Surrogate-model predictions

AlAs, 0 state of Zr atom at an interstitial site, zinc-blende; estimated r2SCAN; kinetic barrier to long-range diffusion: 1.95 eV
LiTaO3 in R3c, boron migration by the interstitial mechanism, rhombohedral, charge -1; ML-predicted HSE06; migration enthalpy: 1.41 eV
SiC, As_C–V_C pair in the +1 charge state, 4H; ML-predicted r2SCAN; hopping barrier for long-range diffusion: 4.22 eV
GaN, Re on Ga moving with a neighbouring V_Ga [+1], wurtzite; surrogate r2SCAN; activation energy for migration: 2.85 eV
GeO2, +2 state of S on O moving with a neighbouring V_O, rutile; ML-r2SCAN; migration barrier: 2.53 eV
BAs in F-43m, interstitial Nb atom in charge state +1, zinc-blende; ML-estimated r2SCAN; migration energy: 2.75 eV
ZnSe, Hf_int [+1], zinc-blende; estimated HSE06; rate-limiting migration barrier: 1.5 eV
monoclinic HfO2, interstitial In atoms with charge +3; ML-predicted r2SCAN; migration barrier: 2.37 eV
CoSi2 in Fm-3m, Lu(Si) diffusing via V(Si), fluorite-type; ML-predicted r2SCAN; diffusion barrier: 2.26 eV
germanium, Te on Ge moving with a neighbouring V_Ge, q = +1; estimated r2SCAN; hopping barrier for long-range diffusion: 1.26 eV
zinc-blende GaSb, 0 state of interstitially diffusing Ge; ML-predicted HSE06; activation energy for migration: 0.66 eV
LaAlO3, Si_i(+4), rhombohedral; ML-HSE06; energy barrier for diffusion (excluding formation): 2.31 eV
garnet Y3Al5O12, -1 state of As on O moving with a neighbouring V_O; surrogate HSE06; rate-limiting migration barrier: 3.72 eV
bixbyite Y2O3, interstitially diffusing Mg in charge state 0; ML-estimated r2SCAN; rate-limiting migration barrier: 1.07 eV
hafnon, HfSiO4, N_O + V_O complex [+3]; surrogate r2SCAN; energy barrier for diffusion (excluding formation): 2.3 eV
InGaAs2, substitutional Se on the As sublattice diffusing with a As vacancy [0], ordered zinc-blende; ML-predicted HSE06; migration enthalpy: 2.56 eV
SnO2, +6 state of Mo atom at an interstitial site, rutile; ML-estimated r2SCAN; diffusion barrier: 1.29 eV
AlN in P63mc, +1 state of Hf(i), wurtzite; ML-estimated HSE06; long-range migration barrier: 1.7 eV
Al2O3 in R-3c, I_i in charge state +1, corundum; surrogate r2SCAN; migration barrier: 1.6 eV
WS2 in P63/mmc, vanadium migration by the interstitial mechanism, bulk 2H, charge +1; ML-estimated HSE06; migration barrier: 1.11 eV
SiO2 in P3221, Sb_int in charge state +1, α-quartz; estimated r2SCAN; migration barrier: 0.6 eV
GaAs, interstitially diffusing Mn in the 0 charge state, zinc-blende; ML-estimated r2SCAN; hopping barrier for long-range diffusion: 0.42 eV
ZnTe in F-43m, interstitial Cr [+1], zinc-blende; ML-estimated r2SCAN; migration enthalpy: 0.55 eV
diamond, interstitial Cr atom carrying total charge 0; surrogate HSE06; migration enthalpy: 2.57 eV
wurtzite ZnO, diffusing N interstitials [-1]; estimated r2SCAN; migration barrier: 1.7 eV
ZrO2 in P21/c, interstitial Ga [-1], monoclinic; surrogate HSE06; migration energy: 2.09 eV
GaP in F-43m, Te migration by the vacancy mechanism, zinc-blende, on P's site, paired with a vacancy of P, charge +2; ML-predicted r2SCAN; migration energy: 2.98 eV
β-Si3N4, S_int(+1); surrogate HSE06; long-range migration barrier: 0.7 eV
Sc2O3 in Ia-3, Ge atom at an interstitial site carrying total charge +2, bixbyite; ML-predicted HSE06; rate-limiting migration barrier: 1.69 eV
SnO in P4/nmm, migration of interstitial Mg, tetragonal, charge +2; ML-estimated r2SCAN; diffusion barrier: 0.69 eV
CaF2, diffusing Sb interstitials [+3], fluorite-type; ML-estimated HSE06; migration barrier: 1.94 eV
Cu, Na on Cu moving with a neighbouring V_Cu, fcc; ML-estimated r2SCAN; activation energy for migration: 1.02 eV